| formula | space group | method | mean longitudinal optical phonon energy [meV] |
|---|---|---|---|
| tetragonal Al$_2$TeS$_4$ | I4/m | ML-DFT-r2SCAN | 35.2 |